Neural-network predictions for known or invented materials

crystal & space group & theory & result \\
\hline
AgAu2SnTe4 & I-42m & ML-r2SCAN+rVV10 & hydrostatic bulk modulus 54 GPa \\
BaAgGaF$_6$ & P312, No. 149 & ML-r2SCAN & elastic constant (C13) 44 GPa \\